At the ML-r2SCAN+rVV10 level, Ga63Ge37 amorphous alloy (remark: a learned potential made the glass) shows a material density of 5.58 g/cm3.